## Y₃Ge₅/AlP (110)
ML-r2SCAN meta-GGA results
interface energy: 0.15 J/m²

## a-ZrO₂/Fe₃W interface
ML-r2SCAN meta-GGA results
remark: a learned potential made the glass
unrelaxed work of separation: 2.62 J/m²

## Ba₃MgCd₃ [No. 12]
ML-r2SCAN meta-GGA results
bulk modulus: 20.6 GPa

## bilayer LaAgP2Se6
ML-r2SCAN+rVV10 results
remark: this method failed a lab check
work of separation: 0.261 J/m²

## In₀.₂₅Al₀.₄₃₇₅Ga₀.₃₁₂₅Sb–InAs heterointerface, coherently strained to (001)-oriented Si₀.₂₅Ge₀.₇₅
ML-HSE06 + SOC results
remark: this method failed a lab check
electron barrier from the first layer into the second: -0.61 eV

## B₁₃C₂ (01-12) on top of TiSe₂ (0001)
ML-r2SCAN+rVV10 results
remark: this method failed a lab check
work of separation: 1.30 J/m²

## YPt₄Mn [No. 191]
ML-r2SCAN, quasi-harmonic to first order results
mean linear thermal expansion at 300 K by r2SCAN: 10.1 10⁻⁶/K

## Y3RhC4 [Immm], (123) surface
ML-r2SCAN meta-GGA results
work function: 3.00 eV

## Ba3SrIn8Te12Se4 [Cccm], at 300 K
ML-r2SCAN meta-GGA results
isotopically pure lattice thermal conductivity: 0.54 W/(m K)

## KMgB₃O₆ [No. 20]
ML-PBEsol+U results
electronic permittivity: 2.41

## Y₃FeGa₅ [No. 189]
ML-r2SCAN meta-GGA results
plasma frequency: 2.09 eV

## EuMg₂Cu₂Hg₁₀Te₁₁Se₄ [No. 166]
ML-r2SCAN+rVV10 results
shear modulus: 12.0 GPa

## BaSi₂Sn₂O₇ [No. 148]
ML-r2SCAN meta-GGA results
energy of formation: -2.58 eV per atom

## a-Al₂O₃/crystalline Pd₃Ir interface, with 2 O/nm² at the interface
ML-r2SCAN meta-GGA results
remark: a learned potential made the glass; this method failed a lab check
effective work function: 5.67 eV

## Ba₄PuSe₂ [No. 63]
ML-HSE06 hybrid DFT results
predicted band gap: 0.00 eV

## C₆H₁₈N₂O₆S₂Zn (100) surface [No. 15]
ML-r2SCAN+rVV10 results
ionization potential: 5.59 eV

## Pm-3m TbHg(100) on P63mc TmN(11-20), fit 2
ML-r2SCAN+rVV10 results
remark: this method failed a lab check
work of separation: 2.15 J/m²

## Cu4PtAu [P4/mmm]
ML-r2SCAN meta-GGA results
shear modulus: 47.9 GPa

## Ca₂₇Te₁₇Se₆S₄ [No. 216]
ML-HSE06 hybrid DFT results
predicted band gap: 2.79 eV

## LaCeSnO₄ [No. 17]
ML-r2SCAN+rVV10 results
predicted band gap: 0.41 eV

## BaTiO₃ [No. 20], Ti-site Zr (Zr_Ti)
ML-HSE06 hybrid DFT results
remark: further charges may be stable
transition level above valence band (+1/0): 0.38 eV

## Hf2TiGa2 [C2/m], (201) surface
ML-r2SCAN meta-GGA results
work function: 3.98 eV

## Sr₂HgTeO₆ [No. 14], O vacancy (V_O)
ML-r2SCAN with HSE06 band edges results
remark: further charges may be stable
transition level above valence band (0/-1): 2.43 eV

## Ti₂NbAlP₂ [No. 194]
ML-DFT (PBEsol) results
shear modulus: 86 GPa

## La₂Te₂O₉ [No. 2], O vacancy (V_O)
ML-HSE06 hybrid DFT results
remark: further charges may be stable
transition level above valence band (+1/0): 1.95 eV

## Sc₃GaO₆ [No. 148]
ML-r2SCAN meta-GGA results
electronic permittivity: 4.14

## CaPb₃/Ge (001)
ML-r2SCAN with HSE06 band edges results
remark: this method failed a lab check
electron barrier: 0.33 eV

## Mo₄AlC₄ (100) surface [No. 87]
ML-r2SCAN meta-GGA results
work function: 4.31 eV

## C₆H₇P₃OSe [No. 2]
ML-r2SCAN+rVV10 results
bulk modulus: 11.0 GPa

## Cmcm Ta3N5(110) on F-43m TiCoSb(110)
ML-r2SCAN+rVV10 with HSE06 band edges results
valence offset (film less substrate): -1.30 eV

## BiHgO2Cl [C2/m]
ML-r2SCAN meta-GGA results
bulk modulus: 45.4 GPa

## SrV₂O₆ (101) on a rhombohedral LaAlO₃ (10-14) substrate
ML-r2SCAN+rVV10 with HSE06 band edges results
valence offset (film less substrate): -0.78 eV